Machine-learning estimates, not calculations

{"compound": "Fd-3m YIr2(111) on I4/mcm V5Si3(101)", "method": "ML-r2SCAN+rVV10", "work of separation [J/m²]": 4.41}
{"compound": "cubic barium oxide (100) with a cubic antiperovskite K3OI (100) overlayer", "method": "ML-r2SCAN+rVV10", "work of separation [J/m²]": 0.87}
{"compound": "titanium dioxide (110) (rutile structure)/scandium (0001) interface", "method": "ML-r2SCAN+rVV10", "remark": "this method failed a lab check: a work of adhesion's change between two substrates", "work of separation [J/m²]": 3.57}
{"compound": "Ca-terminated calcium titanate (010) (orthorhombic perovskite type)/beryllium (0001) interface", "method": "ML-r2SCAN+rVV10", "remark": "this method failed a lab check: a work of adhesion's change between two substrates", "work of separation [J/m²]": 1.13}